Surrogate-model predictions

Q: What does ML-r²SCAN+rVV10 give for TaGe2 (10-11) on top of LaZn5 (0001)?
A: The work per unit area to separate the interface into two free surfaces is 2.52 J/m2.

Q: What does ML-r²SCAN+rVV10 give for Ba(110) on MgGa2O4(001) (spinel structure) (remark: this method failed a lab check: a work of adhesion's change between two substrates)?
A: The reversible work per unit area to separate the interface into two free surfaces is 1.17 J/m2.

Q: What does ML-r²SCAN+rVV10 give for NdHg (110) on top of Ni2Ge (100)?
A: The work per unit area to separate the interface into two free surfaces is 2.58 J/m2.

Q: What does ML-r²SCAN+rVV10 give for ScAlN2 (100) [wurtzite (11-20)] on top of LaInO3 (110)?
A: The work per unit area to separate the interface into two free surfaces is 2.56 J/m2.

Q: What does ML-r²SCAN+rVV10 give for CuAlTe2 (001) on top of ZnGa2O4 (100)?
A: The work per unit area to separate the interface into two free surfaces is 2.36 J/m2.

Task: estimate the ML-r²SCAN+rVV10 result for I4/mmm MoSi2(101) on Cmcm Hf3AlN(010).
Answer: work per unit area to separate the interface into two free surfaces 4.83 J/m2

Task: estimate the ML-r²SCAN+rVV10 result for Hf2Te (100) on top of CoSn2 (101).
Answer: work per unit area to separate the interface into two free surfaces 1.5 J/m2

Q: What does ML-r²SCAN+rVV10 give for cubic BN (110) on top of ZnAs (100)?
A: The work per unit area to separate the interface into two free surfaces is 0.45 J/m2.

Task: estimate the ML-r²SCAN+rVV10 result for PbSe (100) on top of BaZrN2 (001).
Answer: work per unit area to separate the interface into two free surfaces 0.87 J/m2

Task: estimate the ML-r²SCAN+rVV10 result for ScPt3 (100) on top of CaI2 (0001) (remark: this method failed a lab check: work of separation).
Answer: work per unit area to separate the interface into two free surfaces 0.55 J/m2

Q: What does ML-r²SCAN+rVV10 give for NiAs (10-10) on top of tetragonal HfO2 (100) (remark: this method failed a lab check: work of separation)?
A: The work per unit area to separate the interface into two free surfaces is 0.89 J/m2.

Task: estimate the ML-r²SCAN+rVV10 result for Os(0001) on NbB(010) (CrB structure) (remark: this method has passed no lab check, and failed one on pairs that react).
Answer: reversible work per unit area to separate the interface into two free surfaces 5.34 J/m2